fcc Co (110) deposited on rhombohedral LaCuO<sub>3</sub> (01-12) was studied in ML-r²SCAN+rVV10 (remark: this method failed a lab check), where its separation work equals 4.47 J/m^2.
tetragonal Mn<sub>2</sub>Au (001) deposited on rhombohedral Sb<sub>2</sub>TeSe<sub>2</sub> (0001) was studied in ML-r²SCAN+rVV10 (remark: this method failed a lab check), where its separation work equals 1.37 J/m^2.
Within ML-r²SCAN+rVV10, CsCl-type NdHg (100) deposited on cubic Si (100) (remark: this method failed a lab check) is found to have a separation work of 2.76 J/m^2.
antiperovskite Na<sub>3</sub>OCl (100) deposited on α-Po (100) was studied in ML-r²SCAN+rVV10 (remark: this method failed a lab check), where its separation work equals 0.79 J/m^2.
trigonal Sc<sub>2</sub>C (0001) deposited on hexagonal Ti (10-10) was studied in ML-r²SCAN+rVV10 (remark: this method failed a lab check), where its separation work equals 2.97 J/m^2.
Within ML-r²SCAN+rVV10, C40 NbGe<sub>2</sub> (0001) deposited on M'-GdTaO<sub>4</sub> (001) (remark: this method failed a lab check) is found to have a separation work of 1.26 J/m^2.
tetragonal Sr<sub>2</sub>TiO<sub>4</sub> (001) deposited on hexagonal AlN (11-20), lattice match 4 was studied in ML-r²SCAN+rVV10 (remark: this method failed a lab check), where its separation work equals 2.10 J/m^2.
hexagonal BN (0001) deposited on monoclinic ZnWO<sub>4</sub> (110) was studied in ML-r²SCAN+rVV10 (remark: this method failed a lab check), where its separation work equals 0.29 J/m^2.
Within ML-r²SCAN+rVV10, cubic CaO (100) deposited on cubic Mg<sub>2</sub>Sn (110) (remark: this method failed a lab check) is found to have a separation work of 0.64 J/m^2.
tetragonal TaAs (101) deposited on tetragonal TaP (001), lattice match 2 was studied in ML-r²SCAN+rVV10 (remark: this method failed a lab check), where its separation work equals 4.18 J/m^2.
P4/mmm NbRu(101) on P63/mmc Mg(0001) was studied in ML-r²SCAN+rVV10 (remark: this method failed a lab check), where its separation work equals 2.58 J/m^2.
Within ML-r²SCAN+rVV10, cubic Cu<sub>3</sub>NbSe<sub>4</sub> (110) deposited on orthorhombic Ni<sub>3</sub>B (010) (remark: this method failed a lab check) is found to have a separation work of 2.34 J/m^2.